crystal & space group & system & functional & remark & result \\
\hline
a-Si$_{0.52}$Al$_{0.26}$B$_{0.11}$Zr$_{0.11}$O$_{x}$N$_{y}$ (N/(N+O) = 0.16) & - & - & ML-r2SCAN+rVV10 & a learned potential made the glass & ΔE_form -2.7 eV atom⁻¹ \\
tetragonal Ba2ZnN2(001)/cubic CoAl(110) interface & - & - & ML-r2SCAN+rVV10 & this method failed a lab check & W_sep 0.9 J/m^2 \\
a-Hf0.56Si0.38Ti0.06Ox & - & - & ML-r²SCAN & a learned potential made the glass & static dielectric constant ε_0 11 \\
Ba6Al4B2Te15 & P-3m1 & - & ML-r2SCAN+rVV10 & - & bulk modulus K 27 GPa \\
a-Te0.6Sr0.31Ge0.09O1.69 & - & - & ML-r²SCAN & a learned potential made the glass & static dielectric constant ε_0 15 \\
MgH2Te2 & P-3m1, trigonal & - & ML-r2SCAN+rVV10 & without LO-TO splitting & highest optical phonon frequency at Γ 2143 cm^-1 \\
ScInAs2Se6 & P3_121, trigonal & - & ML-HSE06 & - & estimated electronic band gap 1.5 eV \\
rhombohedral AlF3(10-14)/2H-AgAlO2(11-20) & - & - & ML-r2SCAN+rVV10 with HSE06 band edges & - & VBM of AlF3 relative to AgAlO2 -4.6 eV \\
NaTi2AgI2O12 & Pc, monoclinic & - & ML-r2SCAN+rVV10 & - & formation energy -1.5 eV atom⁻¹ \\
Y4TeS5 & C2/m & S on Y's site & ML-HSE06 & further charges may be stable & acceptor ionization energy (0/−1) 0.7 eV \\
C21H15NO8 & P1 & F on O's site & ML-DD-RSH-CAM & further charges may be stable & acceptor ionization energy (0/−1) 4.0 eV \\
Zn6Mo & C2/m & - & ML-r²SCAN & - & bulk modulus K 107 GPa \\
amorphous Zr43Al28Co16Y13 oxide & - & - & ML-r2SCAN+rVV10 & a learned potential made the glass & tensile modulus 133 GPa \\
a-Si0.52Sc0.28Sr0.2O1.66 & - & - & an ML model of a learned potential & - & dens. 3.2 g/cm3 \\
CaTl3Zn3Br5Cl6 & P-1, triclinic & - & ML-r2SCAN+rVV10 & - & estimated electronic band gap 4.3 eV \\
tetragonal Pd4S(001)/antiperovskite Ti3AlN(100) interface & - & - & ML-r2SCAN+rVV10 & this method failed a lab check & W_sep 4.4 J/m^2 \\
ordered In0.125Al0.875Sb & F-43m, cubic & antimony vacancy migration, ion charge: -3, path: the easiest & ML-r2SCAN+rVV10 on a learned potential's paths & - & barrier height for migration 2.0 eV \\
RbSc2Hf5N8 & P6_3/mmc, hexagonal & - & ML-r²SCAN & - & bulk modulus K 193 GPa \\
Na7Zn2Bi7TeS15 & C2/m, monoclinic & - & ML-r2SCAN+rVV10 & - & formation energy -0.8 eV atom⁻¹ \\
K3AlP2 & Ibam & (130) surface & ML-r²SCAN & - & E_surf 0.3 J/m^2 \\
a-Si0.75Ge0.17Zr0.08Ox & - & - & ML-r2SCAN with HSE06's shift & a learned potential made the glass; this method failed a lab check & estimated E_Tauc 6.2 eV \\
trigonal CaO2H2(0001) contacted by cubic TiN(100), lattice match 2 & - & - & ML-r2SCAN+rVV10 with HSE06 band edges & this method failed a lab check & Φ_Bn 1.6 eV \\
Zr3C2Sb2 & R-3m & (11-20) surface & ML-r²SCAN & - & work function 3.9 eV \\
a-S0.4As0.31Sn0.19Ge0.1 & - & - & ML-HSE06 & a learned potential made the glass & estimated bandgap energy with band tails omitted 1.9 eV \\